Surrogate-model predictions

anatase TiO2 (space group I4_1/amd), interstitial Li adjacent to Mn replacing Ti by estimated HSE06 -> binding energy for neutral pair from neutral constituents (positive means attraction) 1.51 eV
ZnO, interstitial Li adjacent to interstitial F by ML-predicted HSE06 -> binding energy for (F_i-Li_i)⁺¹ formed from F_i⁰ + Li_i⁺¹ (positive means attraction) 0.39 eV
wurtzite GaN (space group P63mc), F on N's site next to Sn on Ga's site by ML-estimated HSE06 -> binding energy for neutral pair from neutral constituents (positive means attraction) 1.11 eV
2H-WSe2 (space group P6_3/mmc), O replacing Se adjacent to F replacing Se by surrogate HSE06 -> binding energy for p-type limit, EF = Ev (positive means attraction) 0.36 eV
GaSb, Se replacing Sb adjacent to Hf replacing Ga by estimated HSE06 (remark: shallow levels aren't counted) -> E(+2/0) - E_VBM 0.5 eV
zircon-type ZrSiO4, Se_i diffusion, charge state 0 by surrogate r2SCAN -> migration barrier 0.37 eV
zinc-blende BAs, Cr_i diffusion, charge state +3 by ML-predicted HSE06 -> migration barrier 2.53 eV
BN (space group F-43m), interstitial Cr adjacent to La replacing B by ML-predicted HSE06 -> binding energy for (La_B-Cr_i)⁺¹ formed from La_B⁰ + Cr_i⁺¹ (positive means attraction) 0.76 eV
low quartz (SiO2), Mg replacing Si adjacent to Ga replacing O by ML-predicted HSE06 -> binding energy for (Ga_O-Mg_Si)⁺² formed from Ga_O⁺² + Mg_Si⁰ (positive means attraction) 7.4 eV
rutile GeO2, B_i diffusion, charge state -1 by surrogate r2SCAN -> migration barrier 1.54 eV
GaAs, Se replacing As adjacent to Re replacing Ga by surrogate HSE06 -> binding energy for (Re_Ga-Se_As)⁺² formed from Re_Ga⁺¹ + Se_As⁺¹ (positive means attraction) -0.2 eV
bixbyite Sc2O3, As_i diffusion, charge state -1 by ML-estimated HSE06 -> migration barrier 1.18 eV
tetragonal SrTiO3 (space group I4/mcm), Ti-site vacancy adjacent to Ga replacing Ti by ML-estimated HSE06 -> binding energy for neutral pair from neutral constituents (positive means attraction) 0.43 eV
4H-SiC, interstitial Co adjacent to Cd replacing Si by ML-predicted HSE06 -> binding energy for (Cd_Si-Co_i)⁰ formed from Cd_Si⁻¹ + Co_i⁺¹ (positive means attraction) 1.9 eV
monoclinic HfO2 (space group P2_1/c), interstitial Cr adjacent to Ti replacing Hf by surrogate HSE06 (remark: shallow levels aren't counted) -> acceptor ionization energy (0/-1) 4.13 eV
baddeleyite (ZrO2), interstitial Cl adjacent to In replacing Zr by surrogate HSE06 -> binding energy for (In_Zr-Cl_i)⁺² formed from In_Zr⁰ + Cl_i⁺² (positive means attraction) 1.09 eV
Si, Si self-interstitial adjacent to interstitial Na by surrogate HSE06 -> binding energy for n-type limit, EF = Ec (positive means attraction) 1.23 eV
MgO, interstitial C adjacent to Ga replacing Mg by ML-estimated HSE06 -> binding energy for (Ga_Mg-C_i)⁺³ formed from Ga_Mg⁺¹ + C_i⁺² (positive means attraction) -0.46 eV
alpha-SnO, interstitial Cu adjacent to Fe replacing Sn by surrogate HSE06 -> binding energy for neutral pair from neutral constituents (positive means attraction) 0.27 eV
wurtzite BeO, Si replacing Be adjacent to C replacing O by estimated HSE06 (remark: shallow levels aren't counted) -> E(-2/-4) - E_VBM 9.4 eV
β-Si3N4, Be_i diffusion, charge state 0 by ML-predicted HSE06 -> migration barrier 0.63 eV
cubic Y2O3, interstitial Co adjacent to an O-site vacancy by ML-estimated HSE06 (remark: shallow levels aren't counted) -> E_CBM - E(+2/+1) 2.17 eV
rutile SnO2, W replacing Sn adjacent to Nb replacing Sn by ML-estimated HSE06 -> binding energy for neutral pair from neutral constituents (positive means attraction) 0.22 eV
zinc-blende Si0.5Ge0.5, interstitial Fe adjacent to P replacing Ge, modeled as an ordered alloy by ML-HSE06 (remark: shallow levels aren't counted) -> E(+2/+1) - E_VBM 0.13 eV